# Predictions of a model fitted to DFT for known or invented materials (not calculations)

Task: estimate the ML-r2SCAN+U result for Rb$_{3}$MoF$_{6}$ [C2/c, #15].
Answer: estimated volume deformation potential of the band gap a$_{V}$ -2.8 eV

Task: estimate the ML-r2SCAN+U result for ZrCdCuF$_{7}$ [P$\bar{1}$, #2].
Answer: elastic modulus c$_{44}$ 17 GPa